Crystal & Space group & Method & rms Fermi velocity ⟨v_F²⟩^(1/2) [×10⁵ m/s] \\
\hline
Y4CuAl & R3m & ML-DFT-r2SCAN & 2.1 \\
LaPd5Ga2 & Immm, #71 & ML-DFT-r2SCAN & 5.6 \\
Dy5CuBi3 & P-62m, #189 & ML-r2SCAN+rVV10 & 2.8 \\
Zr2Ni4O3 & P-3m1, #164 & ML-DFT-r2SCAN & 3.0 \\
BeAlSb2 & I-42d, #122 & ML-r2SCAN+rVV10 & 5.7 \\
Co2BrCl & C2/m & ML-DFT-r2SCAN & 2.1 \\
LaAl2AgPN & Pm, #6 & ML-DFT-r2SCAN & 5.0 \\
Pb2RhPd & P4/mmm, #123 & ML-DFT-r2SCAN & 7.1 \\
Mn2TiS4 & Cm & ML-DFT-r2SCAN & 1.7 \\
CuSn2Te4 & Pm, #6 & ML-DFT-r2SCAN & 5.6 \\
Sr3Y2ScGe6Ru6 & P4mm, #99 & ML-DFT-r2SCAN & 3.6 \\
Ba2CuAu6Si & R-3m & ML-DFT-r2SCAN & 6.5 \\
Y2Pd2In & P4/mbm, #127 & ML-DFT-r2SCAN & 4.7 \\
ErPd2Sn & Fm-3m, #225 & ML-DFT-r2SCAN & 6.0 \\
Zr6AuBa & Fmmm, #69 & ML-DFT-r2SCAN & 3.0 \\
Ag4CaCo & Cmcm, #63 & ML-DFT-r2SCAN & 5.4 \\
Zn3B2C3 & P-4m2, #115 & ML-DFT-r2SCAN & 4.5 \\
Sc3In5Ge4Pt & I-42d, #122 & ML-DFT-r2SCAN & 4.7 \\
YCo2Zn3 & Imma, #74 & ML-DFT-r2SCAN & 4.5 \\
Ta2TiNiGeW & P3m1 & ML-DFT-r2SCAN & 2.4 \\
Y3Pd4Si4 & Immm, #71 & ML-DFT-r2SCAN & 4.2 \\
Ir2PdSi3 & P4/mmm, #123 & ML-DFT-r2SCAN & 8 \\
MoSc22N6 & Fm-3m, #225 & ML-DFT-r2SCAN & 1.5 \\
Mg2GaB2 & C2/m, #12 & ML-DFT-r2SCAN & 9 \\